Q: What does ML-DFT (r2SCAN) give for Ta2Co (I4/mcm)?
A: The lowest bare plasma energy over all polarisations is 3.49 eV.